Surrogate-model predictions

Crystal; Functional; Ideal work of separation [J/m²]
scheelite CaWO4(112) with a monoclinic LaVO4(001) overlayer; surrogate r2SCAN+rVV10; 1.07
rhombohedral RbHoS2(10-11) with a monoclinic As2Te3(100) overlayer; surrogate r2SCAN+rVV10; 0.28